Surrogate-model predictions

Q: What does surrogate HSE06 give for the Sr_{Hf}–Be_{Hf} complex in hafnium oxide in No. 29?
A: The binding energy of the complex for Be_{Hf}^0 + Sr_{Hf}^2- ⇌ (Be_{Hf}-Sr_{Hf})^2- (isolated defects minus complex) is 1.69 eV.